Properties predicted by machine learning for known or invented materials (not calculations):

According to ML-r²SCAN, the Cu_Bi + Bi_Cu antisite pair in hexagonal La₃CuBiS₇ [P6₃] (charge: 0) has a site-exchange energy for two neighboring atoms of 0.91 eV. At the ML-r2SCAN on a learned potential's paths level, migration of the magnesium vacancy in monoclinic Mg₃TiO₅ [C2/m] (ion charge: 3, path: the easiest) shows a migration energy of 0.78 eV. At the ML-GW (G₀W₀@r2SCAN) level, triclinic Bi₂OS₂ [P1̄] shows an estimated bandgap energy of 1.93 eV. According to ML-r2SCAN+rVV10 with HSE06 band edges, R-3m MoB2(10-14) on P-1 HfZrO4(001) [baddeleyite (001)] (remark: this method failed a lab check) has a Schottky barrier height for electrons of 1.49 eV.